Predictions of a model fitted to DFT for real and hypothetical materials (not calculations):

[ML-HSE] GaAlCO [P6₃mc]: predicted energy gap = 3.19 eV
[ML-r²SCAN] amorphous silicon tantalum yttrium oxynitride (Ta/(Si+Ta+Y) = 0.14, Y/(Si+Ta+Y) = 0.08, N/(N+O) = 0.36) (remark: a learned potential made the glass): energy of formation (E_form) = -2.21 eV atom⁻¹
[ML-r²SCAN] BaTi₂AsN₂ [P2₁/m]: ΔH_f = -1.47 eV atom⁻¹
[ML-r²SCAN] MnFe₃N₄ [I4̄2m]: ΔH_f = -0.23 eV atom⁻¹
[ML-HSE] Ti13H16N2O4 [P-1]: predicted energy gap = 0.00 eV
[ML-r²SCAN+rVV10] amorphous Si31Mo28La23Ga18 oxide (remark: a learned potential made the glass): mass density = 4.63 g/cc
[ML-r²SCAN+rVV10] Sc₄Al₃HgO₁₁ [R32]: incompressibility = 171 GPa
[ML-HSE06 with spin-orbit coupling where it matters, averaged at 300 K, over all directions] KAg₃Bi₄Te₂S₆ [P2₁]: HSE06 mean hole effective mass m_h* = 0.63 m_e
[ML-HSE06+SOC] Al0.25Ga0.75As0.6875Sb0.3125/In0.125Ga0.875As0.8125P0.1875 on GaAs0.6875Sb0.3125(001) (remark: this method failed a lab check): conduction band offset (In₀.₁₂₅Ga₀.₈₇₅As₀.₈₁₂₅P₀.₁₈₇₅ relative to Al₀.₂₅Ga₀.₇₅As₀.₆₈₇₅Sb₀.₃₁₂₅) = -0.34 eV
[ML-r²SCAN on a learned potential's paths] Ca2Rh5SB2 [P4/mbm], Rh migration by the interstitial mechanism, path: the easiest: barrier height for migration = 0.28 eV
[ML-r²SCAN+rVV10] Mg₇In₇Bi₄PtW₇ (101̄0) surface [P3̄m1]: surface formation energy = 1.02 J/m²
[ML-r²SCAN+U] K2TlMnO4 [P21/m] (remark: without LO-TO splitting): highest-frequency Γ mode without LO–TO splitting = 652 cm^-1
[ML-r²SCAN+U] BaFeNpO6 [P-31c]: ΔH_f = -2.57 eV atom⁻¹
[ML-r²SCAN+rVV10 with HSE06 band edges] monolayer BiOCl on RuO2(110) (remark: this method failed a lab check): Φ_Bn = 0.52 eV
[ML-r²SCAN+rVV10] Ba₂CaWO₆(101) covered by Rh(111), lattice match 3 (remark: this method failed a lab check): work per unit area to separate the interface into two free surfaces = 0.96 J/m²
[ML-r²SCAN] Na₂Bi₂TeS₃ (131) surface [P1̄]: surface formation energy = 0.26 J/m²